Formula, Symmetry, Theory, DOS at the Fermi level [per eV per atom]
TiSnNbO6, P-31c, ML-r²SCAN+U, 0.20
YNd3, #187, ML-r2SCAN, 1.1